Estimates for ideal, clean interfaces

trinickel silicide (110) [Pm-3m] grown on copper aluminum ditelluride (110) [I-42d] by surrogate r2SCAN+rVV10 (remark: this method failed a lab check: work of separation) -> W_sep 2.5 J/m2
ruthenium aluminide (110) [Pm-3m] grown on Cs2HgO2(101) [I4/mmm] by surrogate r2SCAN+rVV10 (remark: this method failed a lab check: work of separation) -> W_sep 0.4 J/m2
Pb2OClF(111) [Cmme] grown on NaScO2(10-14) [R-3m] by surrogate r2SCAN+rVV10 -> W_sep 0.7 J/m2
Fm-3m Ir(100) on Fm-3m La(111) by surrogate r2SCAN+rVV10 -> W_sep 4.7 J/m2
barium molybdate (001) [I41/a] grown on Ga2AsP(001) [P-4m2] [zincblende (100)] by surrogate r2SCAN+rVV10 -> W_sep 0.9 J/m2
trinickel silicide (110) [Pm-3m] grown on Nb3B2(100) [P4/mbm] by surrogate r2SCAN+rVV10 -> W_sep 4.8 J/m2
bismuth(0001)/B-type pentoxide-structured tantalum pentoxide (111) interface by surrogate r2SCAN+rVV10 (remark: this method failed a lab check: a work of adhesion's change between two substrates) -> W_sep 0.3 J/m2
yttrium hexaboride (111) [Pm-3m] grown on germanium dioxide (10-10) [P3121] by surrogate r2SCAN+rVV10 (remark: this method failed a lab check: work of separation) -> W_sep 2.5 J/m2
thorium monotelluride (100) [Pm-3m] grown on zinc sulfide (110) [F-43m] by surrogate r2SCAN+rVV10 (remark: this method failed a lab check: work of separation) -> W_sep 2.2 J/m2
zinc indium telluride (100) [I-4] grown on Cu2HgSiTe4(001) [I-42m] by surrogate r2SCAN+rVV10 -> W_sep 0.5 J/m2
Fm-3m TbTe(100) on P42/mnm GeO2(100) by surrogate r2SCAN+rVV10 (remark: this method failed a lab check: work of separation) -> W_sep 1.8 J/m2
triiron aluminide (100) [Fm-3m] grown on V3B2(201) [P4/mbm] by surrogate r2SCAN+rVV10 -> W_sep 4.8 J/m2